- CsGaP2S7 [No. 5]: ML-r2SCAN+rVV10 electron effective mass m* 1.3 m_0
- ScB2 on O-terminated diamond(001): ML-r2SCAN with HSE06 band edges (remark: this method failed a lab check) Φ_Bn 3.6 eV
- Al0.375Ga0.625As0.875Sb0.125/Si0.3125Ge0.6875, coherently strained to (001)-oriented Si: ML-HSE06 + SOC (remark: this method failed a lab check) conduction band offset E_c(second layer) − E_c(first layer) -0.1 eV
- Na5Nb2Cd4ReO15 [No. 12]: an ML model of an optimally tuned hybrid with spin-orbit coupling predicted bandgap energy 3.5 eV